{"compound": "Mg2Zn3Se5 (magnesium zinc selenide)", "space_group": "#119", "system": "gallium atom occupying a zinc lattice site", "method": "ML-hybrid DFT (HSE06)", "remark": "further charges may be stable", "charge-state transition level (+/0) under the CBM [eV]": 0.07}
{"compound": "Ca2P2S6", "space_group": "#14", "system": "chlorine atom occupying a sulfur lattice site", "method": "ML-r2SCAN with HSE06 band edges", "remark": "further charges may be stable", "charge-state transition level (+/0) under the CBM [eV]": 2.10}
{"compound": "S2Si", "space_group": "#72", "system": "chromium atom occupying a silicon lattice site", "method": "ML-r2SCAN+rVV10 with HSE06 band edges", "remark": "further charges may be stable", "charge-state transition level (+/0) under the CBM [eV]": 3.71}
{"compound": "Mg4CdTe5 (magnesium cadmium telluride)", "space_group": "#160", "system": "interstitial tellurium", "method": "ML-hybrid DFT (HSE06)", "remark": "further charges may be stable", "charge-state transition level (+/0) under the CBM [eV]": 2.16}
{"compound": "ClOSc", "space_group": "#59", "system": "selenium atom occupying a chlorine lattice site", "method": "ML-r2SCAN+rVV10 with HSE06 band edges", "remark": "further charges may be stable", "charge-state transition level (+/0) under the CBM [eV]": 3.97}
{"compound": "Ba3Ca3Ag3P5 (barium calcium silver phosphide)", "space_group": "#6", "system": "selenium atom occupying a phosphorus lattice site", "method": "ML-hybrid DFT (HSE06)", "remark": "further charges may be stable", "charge-state transition level (+/0) under the CBM [eV]": 0.02}
{"compound": "ZnCd2S3", "space_group": "Cc", "system": "interstitial S", "method": "ML-r2SCAN+rVV10 with HSE06 band edges", "remark": "further charges may be stable", "charge-state transition level (+/0) under the CBM [eV]": 1.82}
{"compound": "CuZn2GaSe4 (copper zinc gallium selenide)", "space_group": "#121", "system": "zinc on the copper site", "method": "ML-r2SCAN with HSE06 band edges", "remark": "further charges may be stable", "charge-state transition level (+/0) under the CBM [eV]": 0.01}
{"compound": "Ga2AlN3 (gallium aluminum nitride)", "space_group": "#44", "system": "vanadium atom occupying a gallium lattice site", "method": "ML-hybrid DFT (HSE06)", "remark": "further charges may be stable", "charge-state transition level (+/0) under the CBM [eV]": 1.77}
{"compound": "AlCOSc", "space_group": "#186", "system": "boron atom occupying a carbon lattice site", "method": "ML-DD-RSH-CAM", "remark": "further charges may be stable", "charge-state transition level (+/0) under the CBM [eV]": 2.06}
{"compound": "Sc4C7 (scandium carbide)", "space_group": "#14", "system": "phosphorus atom occupying a carbon lattice site", "method": "ML-hybrid DFT (HSE06)", "remark": "further charges may be stable", "charge-state transition level (+/0) under the CBM [eV]": 0.02}
{"compound": "Cd2HgSSe2", "space_group": "#36", "system": "hydrogen in an interstitial position", "method": "ML-hybrid DFT (HSE06)", "remark": "further charges may be stable", "charge-state transition level (+/0) under the CBM [eV]": 0.00}
{"compound": "Sr2NbN3", "space_group": "C2/c", "system": "P on N's site", "method": "ML-hybrid DFT (HSE06)", "remark": "further charges may be stable", "charge-state transition level (+/0) under the CBM [eV]": 2.61}
{"compound": "CSi", "space_group": "#160", "system": "sulfur atom occupying a carbon lattice site", "method": "ML-hybrid DFT (HSE06)", "remark": "further charges may be stable", "charge-state transition level (+/0) under the CBM [eV]": 0.25}
{"compound": "KBePO4", "space_group": "Pna21", "system": "F on O's site", "method": "ML-hybrid DFT (HSE06)", "remark": "further charges may be stable", "charge-state transition level (+/0) under the CBM [eV]": 2.71}
{"compound": "HfNiSn intermetallic", "space_group": "#216", "system": "hydrogen in an interstitial position", "method": "ML-hybrid DFT (HSE06)", "remark": "further charges may be stable", "charge-state transition level (+/0) under the CBM [eV]": 0.00}
{"compound": "BaTe2 (barium telluride)", "space_group": "#140", "system": "bromine atom occupying a tellurium lattice site", "method": "ML-hybrid DFT (HSE06)", "remark": "further charges may be stable", "charge-state transition level (+/0) under the CBM [eV]": 1.05}
{"compound": "CCa3O", "space_group": "#62", "system": "scandium atom occupying a calcium lattice site", "method": "ML-hybrid DFT (HSE06)", "remark": "further charges may be stable", "charge-state transition level (+/0) under the CBM [eV]": 0.03}
{"compound": "GeMg2P4Si", "space_group": "#82", "system": "oxygen atom occupying a phosphorus lattice site", "method": "ML-r2SCAN with HSE06 band edges", "remark": "further charges may be stable", "charge-state transition level (+/0) under the CBM [eV]": 1.33}
{"compound": "In7AlP8 (indium aluminum phosphide)", "space_group": "#216", "system": "phosphorus on the aluminum site", "method": "ML-DD-RSH-CAM", "remark": "further charges may be stable", "charge-state transition level (+/0) under the CBM [eV]": 0.72}
{"compound": "BaGe2P2", "space_group": "#105", "system": "selenium atom occupying a phosphorus lattice site", "method": "ML-hybrid DFT (HSE06)", "remark": "further charges may be stable", "charge-state transition level (+/0) under the CBM [eV]": 0.01}
{"compound": "chalcopyrite AlGaN2", "system": "titanium atom occupying an aluminum lattice site", "method": "ML-hybrid DFT (HSE06)", "remark": "further charges may be stable", "charge-state transition level (+/0) under the CBM [eV]": 0.87}
{"compound": "In5Cu3WS12", "space_group": "I-42m", "system": "interstitial H", "method": "ML-hybrid DFT (HSE06)", "remark": "further charges may be stable", "charge-state transition level (+/0) under the CBM [eV]": 0.25}
{"compound": "ScSe2 (scandium selenide)", "space_group": "#12", "system": "arsenic atom occupying a selenium lattice site", "method": "ML-hybrid DFT (HSE06)", "remark": "further charges may be stable", "charge-state transition level (+/0) under the CBM [eV]": 0.75}